A fitted model's guesses for real and hypothetical materials.

ML-r²SCAN+rVV10 with HSE06 band edges run on CdMg4Te4Se (Imm2), Se vacancy, in the growth that favours it most (remark: further charges may be stable) finished: formation energy at the VBM for charge state +2 = -0.31 eV
ML-DFT-r2SCAN run on BaAg2Si2 (P4/nmm, tetragonal) finished: atomisation energy per atom = 3.61 eV atom⁻¹
ML-DFT-r2SCAN run on disodium dimolybdate (Na2Mo2O7) (P-1, triclinic) finished: frequency of the highest polar LO mode = 990 1/cm
ML-DFT-r2SCAN run on Ba3(TaO)2(PO4)4 (P-1) finished: r²SCAN bandgap excluding SOC = 4.30 eV
ML-r²SCAN shifted to the HSE06 gap run on NbInF6 (P2) finished: optical birefringence (λ → ∞) = 0.032
ML-DFT-r2SCAN run on Pd2ScCr (Fm-3m, cubic) finished: interband imaginary permittivity ε″ at 1 eV = 23.8
ML-DFT-r2SCAN run on Pb16MnTi15O48 (P1, triclinic) finished: density ρ = 7.63 g/cc
ML-r²SCAN with HSE06 band edges run on Ta4Co5As5 (I-4, tetragonal), S_As (remark: further charges may be stable) finished: donor ionization energy (+1/0) = 0.05 eV
ML-DFT-r2SCAN run on Sc2InIr3Si4 (P-4m2) finished: cell volume per atom = 16.6 Å3/atom
ML-r²SCAN+rVV10 run on amorphous Al73Mg19La8 oxide (remark: a learned potential made the glass) finished: avg. bond length = 1.931 Å
ML-r²SCAN with HSE06 band edges run on Sc17O21N3 (P1, triclinic), Sc_N, in the growth that favours it most (remark: further charges may be stable) finished: formation energy at the VBM for charge state -1 = 8.68 eV
ML-DFT-r2SCAN run on CsMgGaF6 (Imma) finished: r²SCAN bandgap excluding SOC = 6.88 eV